According to ML-r2SCAN on a learned potential's paths, Ir migration by the vacancy mechanism in LaIr4Zn8 in Pbcn (path: the easiest) has a migration barrier of 2.00 eV.

At the ML-r2SCAN on a learned potential's paths level, carbon diffusion via vacancies in Ac3Tm21Ge8C8 in Cmcm, No. 63 (path: the easiest) shows a migration barrier of 2.94 eV.

At the ML-r2SCAN on a learned potential's paths level, Rh migration by the vacancy mechanism in Rh7B3 in P63mc (path: the easiest) shows a migration barrier of 1.68 eV.

According to ML-r2SCAN+U on a learned potential's paths, fluorine diffusion via vacancies in BeMn2F6 in C2/c, No. 15 (ion charge: -1, path: the easiest) has a migration barrier of 0.26 eV.

According to ML-HSE06 on a learned potential's paths, lead diffusion via vacancies in Pb2Ti3O8 in C2/m, No. 12 (ion charge: 2, path: the easiest) has a migration barrier of 0.98 eV.

At the ML-r2SCAN+rVV10 on a learned potential's paths level, Au migration by the vacancy mechanism in BaDyAuTe3 in Cmcm (charge: 1, path: the easiest) shows a migration barrier of 1.30 eV.

According to ML-r2SCAN on a learned potential's paths, silicon diffusion via vacancies in NbSi2 in I4/mmm, No. 139 (path: the easiest) has a migration barrier of 0.44 eV.

At the ML-HSE06 on a learned potential's paths level, fluorine diffusion via vacancies in Sr5Sb3F in I4/mcm, No. 140 (ion charge: -1, path: the easiest) shows a migration barrier of 2.14 eV.